SiB2S3 [R-3m], neutral Si vacancy, Si-rich by ML-r²SCAN => formation energy 1.37 eV
GaSb/In0.75Ga0.25As0.75Sb0.25 on InSb(110) by ML-HSE06 with spin–orbit coupling (remark: this method failed a lab check) => conduction band offset ΔEc (positive if lower in GaSb) -0.65 eV